Machine-learning estimates, not calculations

Compound & Symmetry & System & Method & Remark & Result \\
\hline
HfZrO4 & Pc & Mg_Hf-Sb_Zr complex, an ordered alloy & estimated HSE06 & - & binding energy (positive if they attract) (between neutral defects) 3.63 eV \\
tetragonal rutile SnO2 & - & nearest-neighbour configuration of a vacant O site and the Cl_i defect & ML-estimated HSE06 & - & charge-neutral pair binding energy 1.16 eV \\
ZrO2 & - & Ni on Zr moving with a neighbouring V_Zr [-2], monoclinic & surrogate r2SCAN & - & migration barrier 2.93 eV \\
monoclinic HfO2 & P21/c & 1NN complex of Ag occupying one Hf site with O at an interstitial site & ML-estimated HSE06 & - & equilibrium binding energy at mid-gap -0.11 eV \\
hafnon, HfSiO4 & - & B occupying one Si site paired with one Sr atom in place of a host Si atom at nearest-neighbour distance & surrogate HSE06 & shallow levels aren't counted & 0/-1 thermodynamic level (from VBM) 1.53 eV \\
α-Al2O3 & R-3c & Fe_Al substitutional defect with Nb on the Al sublattice as its nearest neighbour & ML-HSE06 & shallow levels aren't counted & energy of the -2/-3 transition above the valence band top 7.62 eV \\
2H-MoS2 & P63/mmc & complex of substitutional In on the Mo site and a single Mg atom replacing Mo at nearest-neighbour separation & ML-estimated HSE06 & - & neutral complex dissociation energy 0.65 eV \\
zinc-blende GaSb & - & nearest-neighbour pair of Zn occupying one Ga site and a single Ni interstitial & surrogate HSE06 & shallow levels aren't counted & transition level above valence band (0/-1) 0.13 eV \\
3C-SiC & - & first-neighbour pair formed by a vacancy on the C sublattice and Zn on the Si sublattice & ML-predicted HSE06 & shallow levels aren't counted & ε(+1/0) − E_V 0.3 eV \\
β-Ga2O3 & - & nearest-neighbor pair of a Be_i interstitial and an aluminum atom occupying a gallium site & ML-estimated HSE06 & - & energy released by the reaction Al_Ga(0) + Be_i(0) → Al_Ga–Be_i(0) 0.02 eV \\
wurtzite ZnO & - & Fe interstitial [+2] & estimated HSE06 & - & migration barrier 0.8 eV \\
quartz-type GeO2 & - & Y substituting for Ge next to Mo occupying one Ge site & ML-estimated HSE06 & shallow levels aren't counted & +2/+1 charge-state transition energy above the VBM 0.68 eV \\
ZnTe & - & -1 state of interstitial Al, zinc-blende & surrogate r2SCAN & - & migration barrier 0.99 eV \\
β-Si3N4 & - & beryllium atom occupying a silicon site paired with yttrium on the silicon site & surrogate HSE06 & shallow levels aren't counted & ε(-2/-3) referenced to the valence band edge 2.77 eV \\
wurtzite GaN & - & Li on Ga's site next to Ti on Ga's site & ML-estimated HSE06 & shallow levels aren't counted & E(0/-1) − E_VBM 0.71 eV \\
bulk 2H-WSe2 & - & interstitial Sb carrying total charge +3 & surrogate r2SCAN & - & diffusion barrier 1.57 eV \\
diamond-cubic Ge & Fd-3m & P_Ge-Zn_Ge complex & surrogate HSE06 & - & binding energy (positive if they attract) (between neutral defects) 1.65 eV \\
YF3 & Pnma & Bi(i) in the +5 charge state, orthorhombic & ML-predicted HSE06 & - & energy barrier for diffusion (excluding formation) 2.32 eV \\
cuprite Cu2O & - & Cr in interstitial configuration in the +1 charge state & ML-HSE06 & - & migration enthalpy 0.59 eV \\
bixbyite In2O3 & - & N on O's site next to interstitial Cr & surrogate HSE06 & - & pair binding energy for a Fermi level at the conduction band's bottom 1 eV \\
rock-salt MgO & - & Cu on the Mg sublattice paired with the As_Mg substitutional defect at nearest-neighbour distance & ML-estimated HSE06 & - & binding energy of the pair in charge state 0 0.88 eV \\
bulk 2H-WS2 & - & Cu at an interstitial site paired with an extra Mn atom between lattice sites at nearest-neighbour distance & surrogate HSE06 & - & pair binding energy (Cu_i(+1) + Mn_i(+2) → Cu_i–Mn_i(+3)) -0.59 eV \\
InGaZnO4 & P2/m & Be atom occupying a Ga site next to an extra, interstitial Mn atom, an ordered alloy & surrogate HSE06 & shallow levels aren't counted & transition level above valence band (+3/+2) 0.66 eV \\
cubic InP & F-43m & aluminum on the indium site paired with a Si_In substitution & surrogate HSE06 & - & binding energy (positive if they attract) (Al_In(0) + Si_In(+1) → Al_In–Si_In(+1)) -0.06 eV \\
silicon & - & Ag_Si substitutional defect and In occupying one Si site on neighbouring sites & ML-HSE06 & shallow levels aren't counted & ε(+1/0) referenced to the valence band edge 0.17 eV \\
zinc-blende AlAs & - & complex of a F interstitial and interstitial H & ML-HSE06 & shallow levels aren't counted & thermodynamic charge transition level (0/-2) from the valence band 1.72 eV \\
rhombohedral LiTaO3 & - & diffusing Hf interstitials carrying total charge +4 & ML-estimated HSE06 & - & activation energy for migration 2.45 eV \\
TiO2 & - & interstitial Ta in charge state +5, anatase & ML-HSE06 & - & migration energy 2.43 eV \\
orthorhombic Si2N2O & - & F on O's site next to Se on O's site & ML-predicted HSE06 & shallow levels aren't counted & energy of the +2/+1 transition below the conduction band bottom 6.17 eV \\
diamond & - & nearest-neighbor pair of interstitial H and interstitial Fe & ML-predicted HSE06 & - & equilibrium binding energy at the conduction band's bottom 1.06 eV \\
α-quartz SiO2 & - & P occupying one Si site paired with one Na atom in an interstitial position at nearest-neighbour distance & estimated HSE06 & - & equilibrium binding energy at the valence band's top -1.29 eV \\
zinc-blende ZnS & F-43m & Cl_S-N_i pair & ML-predicted HSE06 & shallow levels aren't counted & +1/0 level below the conduction band minimum 2.74 eV \\